Properties predicted by machine learning for real and hypothetical materials.

According to ML-r²SCAN with hybrid band edges, the 4H-SiC–a-Ta$_{0.8}$Y$_{0.2}$O$_{2.3}$ interface (remark: a learned potential made the glass; this method failed a lab check) has a conduction band discontinuity (Ta$_{0.8}$Y$_{0.2}$O$_{2.3}$ relative to 4H-SiC) of 0.33 eV.
At the ML-r²SCAN+U level, the (111) surface of BaDy$_2$MnO$_5$ in Pnma (from the bulk band edges) (remark: 4f levels left out) shows a VBM depth below vacuum of 3.35 eV.
According to ML-r2SCAN meta-GGA, NaYO$_2$ in R$\bar{3}$m has an ε$_{elec}$ from r2SCAN of 3.31.
At the ML-r2SCAN meta-GGA level, Mg$_2$HfGe$_2$Si$_2$O$_3$ in R$\bar{3}$m shows a formation energy from the elements of -1.75 eV/atom.
According to ML-r2SCAN meta-GGA, a crystalline TaZrN$_2$/a-HfO$_2$ gate stack (remark: a learned potential made the glass; this method failed a lab check) has a Φ$_m$,eff of 4.29 eV.
At the ML-r2SCAN meta-GGA level, the (112) surface of Li$_2$Zn$_2$Ga$_2$SbP$_3$ in P$\bar{4}$ shows a VBM depth below vacuum of 4.62 eV.
At the ML-r²SCAN with HSE06's shift level, Si-Al-O-N glass (cation ratio Si:Al = 81:19, N/(N+O) = 0.23) (remark: a learned potential made the glass; this method failed a lab check) shows an estimated Tauc band gap of 5.82 eV.
According to ML-RPBE, the (113) surface of Ni$_4$CuGaAl in P4/mmm has an adsorption energy of atomic hydrogen at the GGA-RPBE level of -0.62 eV.
At the ML-r²SCAN+rVV10 level, KSc2Cd6AgTe10 in P-3m1 shows an estimated E$_g$ of 0.92 eV.
According to ML-r2SCAN meta-GGA, Ta$_2$S$_3$ in P$\bar{6}$2m (remark: without LO-TO splitting) has an ω$_{max}$(Γ) of 415 1/cm.
At the ML-r2SCAN meta-GGA level, PdV on amorphous ZrO2 (remark: a learned potential made the glass) shows a work of separation with slabs frozen at the interface geometry of 2.41 J m-2.
According to ML-r2SCAN meta-GGA, K$_2$AgVSe$_2$P$_2$ in Fdd2 (temperature: 300) has a r2SCAN-BTE orientationally averaged lattice thermal conductivity at 300 K in the isotopically pure limit of 0.53 W/m-K.
At the ML-HSE06 with spin–orbit coupling level, InAsSb (Sb fraction 0.125)/AlAsSb (Sb fraction 0.3125), coherently strained to (001)-oriented InP (remark: this method failed a lab check) shows a valence band step from AlAs$_{0.6875}$Sb$_{0.3125}$ to InAs$_{0.875}$Sb$_{0.125}$ of 0.44 eV.
According to ML-r²SCAN+rVV10 with HSE06 band edges, I$\bar{4}$2d AgGaSe$_2$(110) covered by R$\bar{3}$m Y$_2$C(0001) (remark: this method failed a lab check) has an E$_c$ − E$_F$ at the interface of -0.16 eV.
At the ML-r2SCAN meta-GGA level, a dilute solid solution of copper in Ti in P6$_3$/mmc shows an E$_{sol}$ relative to the pure solute element of 0.38 eV.
At the ML-r2SCAN meta-GGA level, the (112) surface of Mg2SSe in P-4m2 shows a VBM depth below vacuum of 6.48 eV.
At the ML-r²SCAN+rVV10 with HSE06 band edges level, Ru(0001) on CdF2(111) (fluorite structure) shows an E$_c$ − E$_F$ at the interface of 0.63 eV.
According to ML-r²SCAN+rVV10, GaRhSe$_3$ in P2$_1$/m has a hole eff. mass of 1.31 m0.
At the ML-r2SCAN meta-GGA level, AuSb$_2$ on a ZnSe(001) substrate shows an interfacial energy of 0.75 J m-2.
According to ML-r2SCAN meta-GGA, the (110) surface of Sr$_2$InAsO$_6$ in P2$_1$/c (from the bulk band edges) has a VBM depth below vacuum of 5.32 eV.
At the ML-r2SCAN meta-GGA level, neutral $\mathrm{V_{Co}}$ in Co$_6$Pd$_2$B in P4/mmm (Co-rich regime) shows a defect formation enthalpy ΔH$_f$ of 1.14 eV.
According to ML-HSE06 hybrid DFT, the (10$\bar{1}$0) surface of Hf$_7$Ta$_7$Sn$_{14}$IO$_{48}$ in P6$_3$mc (from the bulk band edges) has a VBM depth below vacuum of 5.83 eV.
According to ML-r²SCAN+U, Na$_5$Mn$_2$AlF$_{12}$ in P2$_1$/c (remark: without LO-TO splitting) has an ω$_{max}$(Γ) of 613 1/cm.
According to ML-HSE06 hybrid DFT, $\mathrm{Ti_{Si}}$ in Hf$_2$TiSiO$_8$ in P$\bar{1}$ (remark: further charges may be stable) has a (0/−) level relative to the valence band maximum of 3.95 eV.